Neural-network predictions for materials that may not exist (not first-principles results)

1. Fm-3m NaBr(100) on I41/amd In2S3(001): ML-r²SCAN+rVV10 with HSE06 band edges valence band offset E$_v$(NaBr) − E$_v$(In$_2$S$_3$) -0.92 eV
2. CaMgC$_2$O$_6$(10$\bar{1}$1)/cubic titanium(100) interface: ML-r²SCAN+rVV10 with HSE06 band edges valence band offset E$_v$(CaMgC$_2$O$_6$) − E$_v$(Ti) -4.32 eV
3. Fm-3m LaP(100) on Ia-3 Gd2O3(110): ML-r²SCAN+rVV10 with HSE06 band edges (remark: 4f levels left out) valence band offset E$_v$(LaP) − E$_v$(Gd$_2$O$_3$) 3.18 eV
4. strontium selenide (100)/t-HfO$_2$(100) interface: ML-r²SCAN+rVV10 with HSE06 band edges valence band offset E$_v$(SrSe) − E$_v$(HfO$_2$) 2.38 eV
5. SiGe(110)/arsenic triselenide (010) interface: ML-r²SCAN+rVV10 with HSE06 band edges valence band offset E$_v$(SiGe) − E$_v$(As$_2$Se$_3$) 0.76 eV
6. lithium bromide (100)/gallium antimonide (100) interface: ML-r²SCAN+rVV10 with HSE06 band edges valence band offset E$_v$(LiBr) − E$_v$(GaSb) -3.31 eV
7. tetragonal barium titanate (100)/zinc oxide (10$\bar{1}$0) interface: ML-r²SCAN+rVV10 with HSE06 band edges valence band offset E$_v$(BaTiO$_3$) − E$_v$(ZnO) -0.22 eV
8. P42/nmc HfO2(100) on F-43m CdSe(110): ML-r²SCAN+rVV10 with HSE06 band edges valence band offset E$_v$(HfO$_2$) − E$_v$(CdSe) -2.11 eV
9. scandium aluminate (001)/cobalt chromite (110) interface: ML-r²SCAN+rVV10 with HSE06 band edges valence band offset E$_v$(ScAlO$_3$) − E$_v$(CoCr$_2$O$_4$) -1.66 eV
10. cesium chloride (110)/ilmenite-type calcium stannate (0001) interface: ML-r²SCAN+rVV10 with HSE06 band edges valence band offset E$_v$(CsCl) − E$_v$(CaSnO$_3$) -0.31 eV
11. R-3m Ba3P2O8(0001) on I-42d ZnGeAs2(110): ML-r²SCAN+rVV10 with HSE06 band edges valence band offset E$_v$(Ba$_3$P$_2$O$_8$) − E$_v$(ZnGeAs$_2$) -0.60 eV
12. Zr$_3$GeO$_8$(101)/rubidium iodide (100) interface: ML-r²SCAN+rVV10 with HSE06 band edges valence band offset E$_v$(Zr$_3$GeO$_8$) − E$_v$(RbI) -0.98 eV